Estimates for ideal, clean interfaces

| Compound | Theory | Remark | Result |
|---|---|---|---|
| P63/mmc NiSb(10-10) on P4/nmm PbClF(001) | surrogate r²SCAN+rVV10 | this method failed a lab check: work of separation | work of separation per unit area 0.2 J/m2 |
| Ti(10-10) [P63/mmc] with a LiGa(111) [Fd-3m] overlayer | surrogate r²SCAN+rVV10 | - | work of separation per unit area 2.3 J/m2 |
| SrHBr(001) [P4/nmm] with a Cu3Al(001) [Pmmn] overlayer | surrogate r²SCAN+rVV10 | this method failed a lab check: work of separation | work of separation per unit area 0.4 J/m2 |
| Cr2AlC(0001) [P63/mmc] with a CuAl2(101) [I4/mcm] overlayer | surrogate r²SCAN+rVV10 | - | work of separation per unit area 4.1 J/m2 |
| Pnma TiSi(110) on C2/m NbSb2(20-1) | surrogate r²SCAN+rVV10 | - | work of separation per unit area 1.7 J/m2 |
| AuSn(10-11) [P63/mmc] with a Tl(0001) [P63/mmc] overlayer | surrogate r²SCAN+rVV10 | - | work of separation per unit area 1.2 J/m2 |
| Fm-3m LuS(100) on Fm-3m NdSe(100) | surrogate r²SCAN+rVV10 | - | work of separation per unit area 0.8 J/m2 |
| Ni2Ge(001) [Pnma] with a PrPt2(100) [Fd-3m] overlayer | surrogate r²SCAN+rVV10 | - | work of separation per unit area 3.4 J/m2 |
| PtSn(10-10) [P63/mmc] with a W2B(001) [I4/mcm] overlayer | surrogate r²SCAN+rVV10 | - | work of separation per unit area 3.2 J/m2 |
| Nb3Se4(11-20) [P63/m] with a PdGe(011) [Pnma] overlayer | surrogate r²SCAN+rVV10 | - | work of separation per unit area 1 J/m2 |
| Ru(10-10) [P63/mmc] with a Pt2Si(100) [I4/mmm] overlayer | surrogate r²SCAN+rVV10 | - | work of separation per unit area 4.2 J/m2 |
| MoTe2(0001) [P63/mmc] with a Ti3AlC2(0001) [P63/mmc] overlayer | surrogate r²SCAN+rVV10 | this method failed a lab check: work of separation | work of separation per unit area 2.1 J/m2 |
| YSi2(001) [I41/amd] with a Fe3O4(100) [Fd-3m] overlayer | surrogate r²SCAN+rVV10 | - | work of separation per unit area 1.5 J/m2 |
| Zr2Ni(101) [I4/mcm] with a HoTl(110) [Pm-3m] overlayer | surrogate r²SCAN+rVV10 | - | work of separation per unit area 2.7 J/m2 |
| RbHoO2(10-11) [R-3m] with a TlInTe2(110) [I4/mcm] overlayer | surrogate r²SCAN+rVV10 | - | work of separation per unit area 0.8 J/m2 |
| TiAl(110) [P4/mmm] with a Ca(110) [Fm-3m] overlayer | surrogate r²SCAN+rVV10 | - | work of separation per unit area 1.5 J/m2 |
| WS2(0001) [P63/mmc] with a HoTe(100) [Fm-3m] overlayer | surrogate r²SCAN+rVV10 | this method failed a lab check: work of separation | work of separation per unit area 0.6 J/m2 |
| InTaO4(110) [P2/c] with a Fe2B(001) [I4/mcm] overlayer | surrogate r²SCAN+rVV10 | this method failed a lab check: work of separation | work of separation per unit area 1.8 J/m2 |
| Pd2Si(10-10) [P-62m] with a VB(010) [Cmcm] overlayer | surrogate r²SCAN+rVV10 | - | work of separation per unit area 4.1 J/m2 |
| Al(100) [Fm-3m] with a Ta4N5(100) [I4/m] overlayer | surrogate r²SCAN+rVV10 | - | work of separation per unit area 1.9 J/m2 |
| ZrS(001) [P4/nmm] with a ZrRh3(100) [Pm-3m] overlayer | surrogate r²SCAN+rVV10 | - | work of separation per unit area 2.4 J/m2 |
| interface between Pt3Sn(111) and Ti-ended Ti2AlC(0001) (211 MAX structure) | surrogate r²SCAN+rVV10 | this method has passed no lab check, and failed one on pairs that react | interface separation energy 5 J/m2 |
| PdSe2(001) [Pbca] with a W(100) [Im-3m] overlayer | surrogate r²SCAN+rVV10 | this method failed a lab check: work of separation | work of separation per unit area 2.8 J/m2 |
| SrMg2As2(10-11) [P-3m1] with a CrSb(10-10) [P63/mmc] overlayer | surrogate r²SCAN+rVV10 | this method failed a lab check: work of separation | work of separation per unit area 0.4 J/m2 |